Predictions of a model fitted to DFT for possibly hypothetical materials (not first-principles results):

ML-DFT-r2SCAN run on rubidium niobium vanadium selenide (RbNbV₂Se₈) (Cm) finished: effective mass (holes) = 1.40 m_e
ML-r²SCAN+rVV10 with HSE06 band edges run on InP(110) [F4̄3m] on top of Si₂N₂O(110) [Cmc2₁], fit 2 finished: valence band step from Si₂N₂O to InP = 1.53 eV
an ML model of the study of a defect (r²SCAN, against HSE06's band edges) run on scandium titanium oxide (Sc₂Ti₂O₇) (C2/m), point defect Hᵢ (remark: further charges may be stable) finished: defect formation energy for a midgap Fermi level, minimized over the allowed atomic chemical potentials = 0.28 eV
ML-HSE06 + SOC run on Hg0.1875Mg0.8125S0.4375Se0.1875Te0.375/AlAs0.375Sb0.625 on GaSb(001) (remark: this method failed a lab check) finished: valence band step from AlAs₀.₃₇₅Sb₀.₆₂₅ to Hg₀.₁₈₇₅Mg₀.₈₁₂₅S₀.₄₃₇₅Se₀.₁₈₇₅Te₀.₃₇₅ = -1.11 eV
ML-DFT-r2SCAN run on lithium yttrium oxide (Li₃YO₃) (R3̄), (0001)-oriented surface finished: ionization potential = 4.27 eV
ML-DFT-r2SCAN run on RbScO2 (R-3m), (10-11) surface finished: ionization potential = 2.61 eV
ML-HSEsol run on Rb3Mo3Ir4S2O24 (P-3) finished: estimated E_g = 0.93 eV
ML-DFT-r2SCAN run on amorphous SiYTaON (32.34 at.% Si, 2.87 at.% Y, 0.72 at.% Ta, 50.61 at.% O and 13.45 at.% N) (remark: a learned potential made the glass) finished: ΔE_f = -2.51 eV atom⁻¹